- LaCuSe2 (P3m1), v_La defect, at the defect's most favorable μ limit: ML-r2SCAN+rVV10 with HSE06 band edges (remark: further charges may be stable) formation energy with Fermi level in mid gap 0.96 eV
- Ca2Mg2As3 (C2/m), S_As defect: ML-HSE06 (remark: further charges may be stable) transition level above valence band (+1/0) 0.98 eV
- amorphous SiO2/HfO2 interface modified by an oxide layer of 50 at.% Pb and 50 at.% Po on a cation basis: ML-r2SCAN (remark: a learned potential made the glass; this method failed a lab check; the HfO2 is largely crystalline) threshold shift -0.890 V
- NaInSb4 (P-4m2), Mg_In defect: ML-r2SCAN+rVV10 with HSE06 band edges (remark: further charges may be stable) transition level above valence band (0/-1) 0.01 eV
- amorphous P26Ge10Te64: ML-r2SCAN+rVV10 (remark: a learned potential made the glass) density 5.04 g/cm³
- Fm-3m TiN(100) on P-3m1 SrMg2N2(0001): ML-r2SCAN+rVV10 with HSE06 band edges (remark: this method failed a lab check) electron barrier 0.86 eV
- SrSc2SiO6 (C2/c), (310) surface plane: ML-r2SCAN ionization energy 6.17 eV
- F-43m BP(110) on Pm-3m CsBr(110), fit 2: ML-r2SCAN+rVV10 with HSE06 band edges valence offset (film less substrate) 0.64 eV